crystal	symmetry	system	functional	remark	result
triclinic NbRbO3	-	-	ML-r2SCAN meta-GGA	-	average linear thermal expansion coefficient at 300 K 15.9 ppm/K
amorphous P13As5Te54Se28	-	-	an ML model of a learned potential	-	density (d) 5.05 g cm⁻³
Zn2Sb3AsO12	P-6m2	interstitial Zn	ML-HSE06 hybrid DFT	further charges may be stable	(+/0) donor level above the valence band 2.76 eV
TcBiBa	No. 57	-	ML-r²SCAN+rVV10	-	bulk elastic modulus 41.4 GPa